ML-r2SCAN+U predicts that Fe1 O5 Ti2 (Cmcm, orthorhombic) (remark: without LO-TO splitting) has a highest-frequency Γ mode without LO–TO splitting of 772 cm-1.
ML-r2SCAN meta-GGA predicts that amorphous Si38Ni32La30 oxynitride with 21% N (remark: a learned potential made the glass) has an estimated electronic gap counting tail states of 2.83 eV.
ML-r2SCAN with HSE06 band edges predicts that the interface between YRh2 and AlGaN2(0001) (remark: this method failed a lab check) has an E_c − E_F at the interface of 1.67 eV.
ML-r2SCAN meta-GGA predicts that Au1 In1 Pt1 Zr1 (F-43m, cubic) has a formation energy per atom of -0.72 eV/atom.
ML-r2SCAN meta-GGA predicts that a dilute solid solution of gold in Ir (Fm-3m, cubic) has a ΔH_sol (elemental solute reference) of 1.44 eV.
ML-r2SCAN meta-GGA gives amorphous Hf83Mg17 oxynitride with 17% N (remark: a learned potential made the glass) a static relative permittivity ε_r of 20.1.
ML-HSE06 hybrid DFT gives In2 La6 Ru1 (P-62m, hexagonal) an estimated E_g of 0.00 eV.
ML-r2SCAN0 gives Zn2ThO4 (P4122) a static dielectric constant ε_0 of 16.4.
ML-HSE06 hybrid DFT gives AlF6 (P-1) an estimated E_g of 4.14 eV.
ML-r2SCAN+rVV10 with HSE06 band edges predicts that a V_Se center in S1 Se2 Si1 (C2/m, monoclinic) (at the defect's most favorable μ limit) (remark: further charges may be stable) has a ΔH_f (E_F = E_VBM + E_g/2) of 1.03 eV.
ML-r2SCAN+rVV10 with HSE06 band edges predicts that Cmcm V2B3(010) on Fm-3m CrN(100) (remark: this method failed a lab check) has an E_c − E_F at the interface of 0.32 eV.
ML-r2SCAN meta-GGA predicts that As2 K1 Lu1 O6 (Fm-3m, cubic) has a formation energy per atom of -2.02 eV/atom.
ML-r2SCAN meta-GGA gives TaAl3 on Ge(111) a specific interfacial energy of 1.23 J/m^2.
ML-HSE06 hybrid DFT predicts that a Cl_O center in Hg2 O8 Ti3 (C2/c, monoclinic) (remark: further charges may be stable) has a trap level E_t − E_v (-/0) of 3.18 eV.
ML-r2SCAN with HSE06 band edges predicts that a S_O center in Na3 O2 Tl1 (Pnma, orthorhombic) (remark: further charges may be stable) has a trap level E_t − E_v (-/0) of 2.78 eV.
ML-r2SCAN+rVV10 predicts that orthorhombic ScAlN2(010) [wurtzite (10-10)] with a tetragonal Y2BiO2(103) overlayer (remark: this method failed a lab check) has a work of interfacial separation of 1.51 J/m^2.
ML-r2SCAN meta-GGA gives the (210) Au1 Ca1 Ge1 surface (F-43m, cubic) a γ_surf of 0.67 J/m^2.
ML-r2SCAN+D4 predicts that Sr5OS4 (I-4m2) has an elastic shear modulus of 30.4 GPa.
ML-r2SCAN meta-GGA gives O7 Sc2 Zr2 (Amm2, orthorhombic) an estimated E_g of 3.50 eV.
ML-r2SCAN, quasi-harmonic to first order predicts that Au9 Ni1 Pd12 V2 (C2, monoclinic) has an α_V/3 at room temperature (r2SCAN) of 13.5 ppm/K.
ML-r2SCAN+rVV10 with HSE06 band edges predicts that the tetragonal CuGaS2(110)/orthorhombic PbZrO3(100) heterojunction has a valence-band edge of CuGaS2 above that of PbZrO3 of 0.37 eV.
ML-r2SCAN with HSE06 band edges gives a vanadium-for-indium substitution in In4 O12 Sn3 (P1, triclinic) (remark: further charges may be stable) a trap level E_t − E_v (-/0) of 3.28 eV.
ML-r2SCAN meta-GGA predicts that Al8 Ba1 Zr4 (I4/mmm, tetragonal) has a formation energy per atom of -0.42 eV/atom.
ML-r2SCAN meta-GGA gives Ca2 Cu1 Pt1 (P21/m, monoclinic) a formation energy per atom of -0.62 eV/atom.